| Compound | Space group | Case | Functional | Remark | Result |
|---|---|---|---|---|---|
| GaNbO4 | I422 | - | ML-r²SCAN | - | εs 23 |
| Li4Ca2MgSi2N6 | C2/m | Ge atom occupying a N lattice site, in the growth regime where the defect forms most readily | ML-r2SCAN with HSE06 band edges | further charges may be stable | defect formation energy with EF halfway between the VBM and CBM 3.9 eV |
| single-layer α-In2Se3 (tetrahedral In down) in contact with ZrN(100) | - | - | ML-r2SCAN+rVV10 with HSE06 band edges | this method failed a lab check | n-SBH 0.0 eV |
| (310)-oriented Ho3InC surface | Pm-3m | - | ML-r²SCAN | - | work function Φ 3.0 eV |
| SrZnPt6 | P4/mmm | - | ML-r²SCAN | - | intrinsic resistivity at 300 K 26 μΩ-cm |
| Ba2Ti7C2O17 | P1 | - | ML-G0W0 with spin-orbit coupling | - | estimated energy band gap 2.8 eV |
| Sn2Nb2O7 | Fd-3m | - | ML-G0W0 with spin-orbit coupling | - | estimated energy band gap 1.8 eV |
| amorphous Li51Hf26Si23 oxynitride with 20% N | - | - | ML-r²SCAN | a learned potential made the glass | static k value 11 |